Properties predicted by machine learning for known or invented materials (not calculations).

1. monoclinic MgPd2SiSe2S2 [C2], (100)-oriented surface: ML-DFT-r2SCAN VBM depth below vacuum 5.46 eV